Ca5AgPd4 (space group P4/mmm, No. 123) by ML-DFT-r2SCAN => imaginary part of the dielectric constant at a wavelength of 633 nm 7
Si14H28N2S6 (space group P-1, No. 2) by ML-r2SCAN+rVV10 => energy separation between the two lowest conduction bands 0.2 eV
Ag2BiScS4 (space group Pmn2_1, No. 31), 300 K by ML-r2SCAN+rVV10 => median free path ℓ of the phonons that carry heat 5 nm
SrBaC2 (space group P4/nmm, No. 129) by ML-DFT-r2SCAN => reflectance at 450 nm 19 %
RbCaH2F (space group P4/mmm, No. 123) by ML-r2SCAN shifted to the HSE06 gap => linear absorption coefficient (direct transitions, 589 nm) 0 per μm
Ni2Pd6Te (space group C2/m, No. 12) by ML-DFT-r2SCAN => width of the energy range where the principal components of Re ε differ in sign 0.00 eV
LiMnAs2O6 (space group Fm-3m, No. 225), 300 K by ML-r2SCAN+U => wavenumber below which vibrational modes carry 90% of the heat current 224 1/cm
Sr3Ni5O8 (space group R-3m, No. 166), 300 K by ML-r2SCAN+U => lattice thermal conductivity along [001] 4 W/mK
CuGa5Te8 (space group P-42m, No. 111), (001)-oriented surface by ML-r2SCAN+rVV10 => ESS − EV (filled surface states) 0.14 eV
HfCoPdRu (space group I-4m2, No. 119) by ML-DFT-r2SCAN => imaginary part of the dielectric constant at a wavelength of 633 nm 26
CaCuGa5 (space group P4/mmm, No. 123) by ML-DFT-r2SCAN => transverse wave speed cT 2.2 km s⁻¹
C11H9F2Ag3O (space group P-1, No. 2) by ML-r2SCAN+rVV10 shifted to the HSE06 gap => estimated offset of the absorption onset above the band gap 0.18 eV